Formula	Space group	System	Method	Remark	Result
silicon tantalum strontium oxynitride glass (Si0.56Ta0.22Sr0.22O1.494N0.264)	-	-	an ML model of a learned potential	-	volumetric mass density 4.2 g/cc
tetragonal SrNi2P2	No. 139	-	ML-r²SCAN+rVV10	-	formation energy from the elements -0.9 eV atom⁻¹
Al0.44Si0.31Sc0.25Ox glass	-	-	ML-r2SCAN meta-GGA	a learned potential made the glass	energy of formation per atom -3.2 eV atom⁻¹
orthorhombic Hf4C3	No. 65	(010)-oriented surface	ML-r2SCAN meta-GGA	-	WF 3.6 eV
orthorhombic Gd2ZnS4	No. 62	T/K = 300	ML-r2SCAN meta-GGA	-	isotope-pure lattice thermal conductivity (LTC) 3 W/(m K)
tetragonal ZnBeGe2N4	No. 82	Al-for-Zn substitution	ML-r²SCAN with HSE06 band edges	further charges may be stable	transition level ε(1+/0) measured from the VBM 3.8 eV
monoclinic Ca2Ag3Ge2	No. 12	-	ML-PBEsol+SOC	-	room-temperature resistivity 27 μΩ-cm
Pb(110) (Fm-3m) on a LaGaO3(001) (Pnma) substrate	-	-	ML-r²SCAN+rVV10	this method failed a lab check	work per unit area to separate the interface into two free surfaces 0.6 J/m2
orthorhombic NpCuIr	No. 74	(101)-oriented surface	ML-r2SCAN meta-GGA	-	E_ads of CO (r2SCAN) -2.4 eV
rhombohedral BaMg6O(PO4)4	No. 166	(11-20)-oriented surface, from the bulk band edges	ML-r2SCAN meta-GGA	-	valence band maximum below the vacuum level 6.0 eV
Nb3Pt(100) (Pm-3n) on an In2O3(110) (Ia-3) substrate	-	-	ML-r²SCAN+rVV10 with HSE06 band edges	this method failed a lab check	n-SBH -0.5 eV
La0.38Nb0.38Y0.24Ox glass	-	-	ML-r2SCAN meta-GGA	a learned potential made the glass	DC dielectric constant 22
Mg2CaBr6	P312	-	ML-HSE06 hybrid DFT	-	predicted electronic band gap 5.5 eV
hexagonal Sr3RhN3	No. 176	neutral N-site vacancy, nitrogen-rich environment	ML-r²SCANh	-	formation energy 0.9 eV
Sn8SeS7	R3	-	ML-r²SCAN+rVV10	-	shear modulus 15 GPa
Sr3Al13Zn3Ru2Pt2	P4mm	-	ML-r2SCAN meta-GGA	-	Drude plasma energy ħΩ_p 4.2 eV
KPrS2(10-14) (R-3m)/Ca2Nb2O7(110) (Fd-3m) interface	-	-	ML-r²SCAN+rVV10 with HSE06 band edges	4f levels left out	valence band offset ΔEv (positive if lower in Ca2Nb2O7) 0.8 eV
CaInSi	P3m1	-	ML-rev-vdW-DF2	-	formation energy from the elements -0.4 eV atom⁻¹
amorphous B63Al37 oxide	-	-	ML-r²SCAN with HSE06's shift	a learned potential made the glass; this method failed a lab check	predicted Tauc optical gap 7.0 eV
Ga0.1875In0.8125As/In0.75Ga0.25As0.5P0.5 heterojunction, coherently strained to (001)-oriented InP	-	-	ML-HSE06+SOC	this method failed a lab check	valence band offset ΔEv (positive if lower in In0.75Ga0.25As0.5P0.5) 0.3 eV
Ta0.49Zr0.24La0.22Si0.05Ox glass	-	-	ML-r2SCAN meta-GGA	a learned potential made the glass	DC dielectric constant 20
amorphous Al51B27Na13Ti9 oxide	-	-	ML-r²SCAN+rVV10	a learned potential made the glass	E-modulus 86 GPa
hexagonal Ag	No. 194	Se at infinite dilution	ML-r2SCAN meta-GGA	-	enthalpy of solution from the pure element 0.1 eV
AgAsS2	R-3	-	ML-r2SCAN meta-GGA	-	bulk modulus B0 31 GPa